At the ML-r2SCAN+rVV10 with HSE06 band edges level, the orthorhombic Bi₂SiO₅(110)/sulvanite-type Cu₃VSe₄(100) heterojunction shows a valence band offset of Bi₂SiO₅ with respect to Cu₃VSe₄ of -1.30 eV.
According to ML-r2SCAN+rVV10 with HSE06 band edges, the orthorhombic As₂O₅(100)/cubic BaTe(100) heterojunction has a valence band offset of As₂O₅ with respect to BaTe of -3.20 eV.
At the ML-r2SCAN+rVV10 with HSE06 band edges level, F-43m BN(110) on I4/mmm Na2HgO2(001), fit 2 shows a valence band offset of BN with respect to Na₂HgO₂ of -2.94 eV.
At the ML-r2SCAN+rVV10 with HSE06 band edges level, Fd-3m MgAl2O4(100) on R-3m Ba3V2O8(0001) shows a valence band offset of MgAl₂O₄ with respect to Ba₃V₂O₈ of -0.57 eV.
According to ML-r2SCAN+rVV10 with HSE06 band edges, the C-type Gd₂O₃(110)/cubic PbS(100) heterojunction (remark: 4f levels left out) has a valence band offset of Gd₂O₃ with respect to PbS of -2.61 eV.
At the ML-r2SCAN+rVV10 with HSE06 band edges level, the orthorhombic AlInN₂(100) [wurtzite (11-20)]/tetragonal InGaSb₂(112) [zincblende (110)] heterojunction shows a valence band offset of AlInN₂ with respect to InGaSb₂ of -1.72 eV.
At the ML-r2SCAN+rVV10 with HSE06 band edges level, the cubic ZnAl₂O₄(100)/cubic Ge(110) heterojunction, coincidence cell 2 shows a valence band offset of ZnAl₂O₄ with respect to Ge of -4.01 eV.
According to ML-r2SCAN+rVV10 with HSE06 band edges, the orthorhombic CaMnO₃(010)/monoclinic Ag₂SiS₃(001) heterojunction has a valence band offset of CaMnO₃ with respect to Ag₂SiS₃ of -1.27 eV.
At the ML-r2SCAN+rVV10 with HSE06 band edges level, the trigonal MgI₂(0001)/α-BiTaO₄(010) heterojunction shows a valence band offset of MgI₂ with respect to BiTaO₄ of -0.87 eV.
According to ML-r2SCAN+rVV10 with HSE06 band edges, the monoclinic Nb₂O₅(100)/monoclinic Al₂O₃(100) heterojunction has a valence band offset of Nb₂O₅ with respect to Al₂O₃ of -0.42 eV.
According to ML-r2SCAN+rVV10 with HSE06 band edges, Fm-3m NaF(100) on P-3m1 Nd2O3(01-11), fit 2 (remark: 4f levels left out) has a valence band offset of NaF with respect to Nd₂O₃ of -3.30 eV.
According to ML-r2SCAN+rVV10 with HSE06 band edges, the cubic ZnSe(110)/cubic BaZrO₃(110) heterojunction has a valence band offset of ZnSe with respect to BaZrO₃ of 2.35 eV.
At the ML-r2SCAN+rVV10 with HSE06 band edges level, the cubic BAs(110)/zinc-blende BeTe(110) heterojunction shows a valence band offset of BAs with respect to BeTe of 0.70 eV.
At the ML-r2SCAN+rVV10 with HSE06 band edges level, the chalcopyrite CuInTe₂(110)/α-Al₄SiC₄(10-10) heterojunction shows a valence band offset of CuInTe₂ with respect to Al₄SiC₄ of 0.53 eV.
At the ML-r2SCAN+rVV10 with HSE06 band edges level, the tetragonal BaTiO₃(110)/rhombohedral IrF₃(0001) heterojunction shows a valence band offset of BaTiO₃ with respect to IrF₃ of -0.69 eV.
At the ML-r2SCAN+rVV10 with HSE06 band edges level, the tetragonal CuGaTe₂(110)/half-Heusler TaRuSb(110) heterojunction shows a valence band offset of CuGaTe₂ with respect to TaRuSb of -0.17 eV.
According to ML-r2SCAN+rVV10 with HSE06 band edges, the orthorhombic LaAsTe(100)/cubic CaS(100) heterojunction, coincidence cell 2 has a valence band offset of LaAsTe with respect to CaS of 2.45 eV.
At the ML-r2SCAN+rVV10 with HSE06 band edges level, the rosiaite-type PbSb₂O₆(11-20)/hexagonal BN(0001) heterojunction shows a valence band offset of PbSb₂O₆ with respect to BN of -0.84 eV.
At the ML-r2SCAN+rVV10 with HSE06 band edges level, the trirutile ZnSb₂O₆(101)/rhombohedral BaNiF₆(10-10) heterojunction shows a valence band offset of ZnSb₂O₆ with respect to BaNiF₆ of 2.22 eV.
According to ML-r2SCAN+rVV10 with HSE06 band edges, the cubic KCl(110)/tetragonal Ga₂AsP(100) [zincblende (110)] heterojunction has a valence band offset of KCl with respect to Ga₂AsP of -3.72 eV.
At the ML-r2SCAN+rVV10 with HSE06 band edges level, the rhombohedral Bi₄Te₃(10-14)/SiC(110) (F-43m) heterojunction shows a valence band offset of Bi₄Te₃ with respect to SiC of 1.57 eV.
According to ML-r2SCAN+rVV10 with HSE06 band edges, the rhombohedral CdCl₂(0001)/SnSe(100) (Pnma) heterojunction has a valence band offset of CdCl₂ with respect to SnSe of -4.16 eV.
At the ML-r2SCAN+rVV10 with HSE06 band edges level, the InSe(0001) (P6₃/mmc)/orthorhombic PbBr₂(001) heterojunction shows a valence band offset of InSe with respect to PbBr₂ of 1.14 eV.
According to ML-r2SCAN+rVV10 with HSE06 band edges, the monoclinic Cu₂SiS₃(010)/Al₇Te₁₀(01-12) (R32) heterojunction has a valence band offset of Cu₂SiS₃ with respect to Al₇Te₁₀ of -0.17 eV.